Estimates for ideal, clean interfaces

estimated r²SCAN+rVV10 run on YRh₂(110) on top of MgPd(110) finished: W_sep = 2.8 J m⁻²
estimated r²SCAN+rVV10 run on I4/mmm TiH2(101) on P4/nmm CuMnAs(100) finished: W_sep = 1.8 J m⁻²
estimated r²SCAN+rVV10 run on In(101) on top of CuAu₃(110) finished: W_sep = 2.2 J m⁻²
estimated r²SCAN+rVV10 run on NbRu(101) on top of RbCl(100) (remark: this method failed a lab check: work of separation) finished: W_sep = 0.7 J m⁻²
estimated r²SCAN+rVV10 run on Pnma PtSi(100) on Pm-3n Nb3Au(100) finished: W_sep = 4.1 J m⁻²
estimated r²SCAN+rVV10 run on PrB₆(111) on top of LaSe(100) finished: W_sep = 1.2 J m⁻²
estimated r²SCAN+rVV10 run on R-3m B(10-11) on Immm CsS(010) finished: W_sep = 1.2 J m⁻²
estimated r²SCAN+rVV10 run on Ir₃Si(001) on top of Sr₃SnO(100) finished: W_sep = 2.9 J m⁻²
estimated r²SCAN+rVV10 run on Fm-3m Ir(111) on P63/mmc Ta3AlC2(0001) finished: W_sep = 6.4 J m⁻²
estimated r²SCAN+rVV10 run on Cs(111) on top of MoP₂(111) finished: W_sep = 0.9 J m⁻²
estimated r²SCAN+rVV10 run on WP₂(010) on top of Ta₂Te₃(20-1) finished: W_sep = 0.3 J m⁻²
estimated r²SCAN+rVV10 run on TiW(110) [bcc (110)] on top of LaMg₂(100) finished: W_sep = 2.5 J m⁻²
estimated r²SCAN+rVV10 run on Fd-3m NdPt2(110) on Pnma GdGaO3(100) (remark: this method failed a lab check: work of separation) finished: W_sep = 2.1 J m⁻²
estimated r²SCAN+rVV10 run on CuInO₂(11-20) on top of SnO₂(110) finished: W_sep = 1.7 J m⁻²
estimated r²SCAN+rVV10 run on SbI₃(01-12) on top of As₂Te₃(001) finished: W_sep = 0.2 J m⁻²
estimated r²SCAN+rVV10 run on Ibam SiSe2(010) on F-43m CdSe(110) finished: W_sep = 0.2 J m⁻²